Estimated by a model fitted to DFT

ML-predicted r2SCAN predicts that H on interstitial sites with charge -1 in rutile GeO2 has a long-range migration barrier of 0.7 eV.

ML-estimated r2SCAN gives Pd_i^0 in fluorite CaF2 a migration barrier of 0.8 eV.

ML-predicted HSE06 gives lutetium migration by the interstitial mechanism in MoS2 (space group P63/mmc) (bulk 2H, charge +1) a migration energy of 1.45 eV.

ML-estimated r2SCAN predicts that Ge atom at an interstitial site, q = 0 in rhombohedral LiTaO3 has a migration enthalpy of 0.77 eV.

ML-r2SCAN gives Pd in interstitial configuration [+1] in bixbyite Y2O3 an energy barrier for diffusion (excluding formation) of 0.82 eV.

ML-estimated r2SCAN predicts that interstitial Cr, q = 0 in monoclinic ZrO2 has a migration energy of 2.39 eV.

estimated r2SCAN gives Mo(i), q = +2 in GaSb (space group F-43m) (zinc-blende) an activation energy for migration of 1.08 eV.

estimated HSE06 gives Re in interstitial configuration in charge state +1 in GaP (space group F-43m) (zinc-blende) a migration barrier of 1.2 eV.

ML-HSE06 gives Cr migration by the interstitial mechanism in SiC (space group F-43m) (3C, charge 0) a long-range migration barrier of 3.35 eV.

ML-predicted r2SCAN gives the +1 state of Re in interstitial configuration in Ga2O3 (β-phase) a diffusion barrier of 1.45 eV.

surrogate r2SCAN predicts that migration of interstitial Ag in HfSiO4 (space group I41/amd) (zircon-type, charge -1) has an activation energy for migration of 0.22 eV.

surrogate HSE06 predicts that Pd in interstitial configuration carrying total charge +2 in HfO2 (polar orthorhombic) has a diffusion barrier of 2.33 eV.

ML-r2SCAN gives the +3 state of mobile interstitial Mo in SrTiO3 (space group I4/mcm) (tetragonal) a rate-limiting migration barrier of 2 eV.

surrogate r2SCAN predicts that Co migration by the vacancy mechanism in Si (space group Fd-3m) (diamond-cubic, on Si's site, paired with a vacancy of Si, charge -1) has a rate-limiting migration barrier of 1.42 eV.

estimated r2SCAN predicts that Si migration by the vacancy mechanism in ZnS (space group F-43m) (zinc-blende, on Zn's site, paired with a vacancy of Zn, charge 0) has a kinetic barrier to long-range diffusion of 2.14 eV.

surrogate HSE06 gives Cr on interstitial sites, q = +3 in Si3N4 (β-phase) a long-range migration barrier of 0.51 eV.